Surrogate-model predictions

Q: What does estimated r²SCAN+rVV10 give for a film of Pna21 CdP2(100) on Fm-3m LaN(100)?
A: The W_sep is 1.03 J/m².

Task: estimate the estimated r²SCAN+rVV10 result for a film of Im-3m Li(110) on P-3m1 CaCd2P2(10-11) (remark: this method failed a lab check: work of separation).
Answer: W_sep 1.19 J/m²